Surrogate-model predictions

When cubic Li2Te(111) covered by orthorhombic Pd2B(010) is calculated with ML-estimated r²SCAN+rVV10 (remark: this method failed a lab check: work of separation), the work of separation is 1.11 J m-2.
We ran ML-estimated r²SCAN+rVV10 on R-3m Bi2Se3(0001) on P-3m1 ThCu2P2(10-11) and found that its work of separation is 0.67 J m-2.